# Output of a DFT surrogate for known or invented materials

When MgNd₄GeO₈ in P4/mmm is calculated with ML-r2SCAN (remark: without LO-TO splitting), the highest optical phonon frequency at Γ is 691 1/cm.
We ran ML-r2SCAN on a (0 1 0) slab of RuIr₂Ga₃Al₆ in Pm and found that its WF is 4.55 eV.
We ran ML-r2SCAN with HSE06 band edges on YCo₂/H-terminated diamond(001) (remark: this method failed a lab check) and found that its electron Schottky barrier is 3.22 eV.
When an In₀.₃₁₂₅Al₀.₆₈₇₅As₀.₁₂₅P₀.₈₇₅/InP heterostructure on a (001) In₀.₀₆₂₅Al₀.₉₃₇₅P substrate is calculated with ML-HSE06 + spin-orbit coupling (remark: this method failed a lab check), the hole barrier from In₀.₃₁₂₅Al₀.₆₈₇₅As₀.₁₂₅P₀.₈₇₅ into InP is -0.49 eV.
When a (112̄0) slab of FeMn₆Si₂B in P3m1 is calculated with ML-r2SCAN, the surface energy is 1.87 J m⁻².
We ran ML-r2SCAN on Zn₂Sc in P6₃/mmc and found that its resistivity ρ at 300 K is 47 micro-ohm cm.
When Ag₃GaIn₂Te₃S₃ in C2/m is calculated with ML-HSE06 with spin-orbit coupling, the estimated E_gap is 0.97 eV.
When BiSr₆Sb₂As in P2₁/c is calculated with ML-r2SCAN+rVV10, the K0 is 30.5 GPa.
When C₁₁H₁₈N₂O₂ in P1̄ is calculated with ML-r2SCAN+rVV10, the effective mass (holes) is 10.1 m_e.
When a (011̄3) slab of Zn₂Al₂Lu in P3̄m1 is calculated with ML-r2SCAN, the WF is 4.16 eV.
When amorphous As26Ge24S25Te25 is calculated with ML-r2SCAN (remark: a learned potential made the glass), the εs is 14.7.
When TiInTl₂Cl₆ in Amm2 is calculated with ML-r2SCAN+U+rVV10, the effective mass (holes) is 2.94 m_e.
We ran ML-r2SCAN+rVV10 on amorphous silicon boron yttrium oxynitride (B/(Si+B+Y) = 0.31, Y/(Si+B+Y) = 0.25, N/(N+O) = 0.2) (remark: a learned potential made the glass) and found that its formation energy per atom is -2.68 eV/atom.
When a (1 1 1) slab of InCo₃B in Pm3̄m is calculated with ML-r2SCAN, the surface energy is 1.84 J m⁻².
When Mo(110) on TiC(001) (rock salt structure) is calculated with ML-r2SCAN+rVV10 (remark: this method failed a lab check), the work of separation (WoS) is 3.95 J m⁻².
When the (332) surface of KBr2F11 in I4/mcm (from the bulk band edges) is calculated with ML-HSE06, the E_vac − E_VBM is 10.03 eV.